The following values are all machine-learning estimates of the named functional's results, rather than calculations or measurements. Some random noise has been added.

For the complex binding energy (sum of the two neutral formation energies minus that of the neutral pair) for Ni on the Si sublattice and the La_Ge substitutional defect on neighbouring sites in SiGe, the ML-HSE06 value is 1.56 eV.
Density functional theory with ML-r2SCAN puts the segregation energy (negative when the best interface site is more stable than a site inside the semiconductor) for LaSi on SiGe(001) with Mg on the Si sublattice at the interface (remark: an idealized interface) at -1.63 eV.
System: an interface between HfSi and SiGe(001) containing Sn at a site normally held by Si (remark: an idealized interface); functional: ML-r2SCAN; dopant segregation energy (best interface site relative to the semiconductor interior, negative if the interface is preferred): 0.1 eV.
At the ML-HSE06 level, the pair dissociation energy (energy needed to split the neutral pair into isolated neutral defects) for the Mg-on-Mo substitution and an interstitial Nb atom in adjacent positions in the bulk 2H-MoS2 lattice is about 4.6 eV.
The short answer is that the ML-HSE06 defect-defect binding energy for the Ni_La substitutional defect next to one Pd atom in an interstitial position in hexagonal La2O3 (remark: all defects neutral) is 2.0 eV.
Here the association energy (energy released on pairing, with all species neutral) for a single Ti interstitial as a nearest neighbour of the Cu_Al substitutional defect in LaAlO3 is given by ML-HSE06 as 8.6 eV.
The table lists the ML-HSE06 pair binding strength (energy by which the neutral pair lies below its separate neutral constituents) for the first-neighbour pair formed by an interstitial O atom and one Nb atom in place of a host Ge atom in SiGe, ordered as zinc blende (the real alloy is random) as 1.97 eV.
Within ML-HSE06, the binding energy (drop in energy from two distant neutral defects to one neutral pair) for an interstitial Fe atom and the As-on-Si substitution side by side in SiGe (F-43m) comes to 0.2 eV.
The neutral-pair binding energy for Ga occupying one B site in the first coordination shell of C on the N sublattice in cubic BN, according to ML-HSE06, is about 0.4 eV.
In the case of the H-on-Ge substitution with the Be_Si substitutional defect as its nearest neighbour in SiGe (F-43m), the neutral-state binding energy from ML-HSE06 is 1.61 eV.
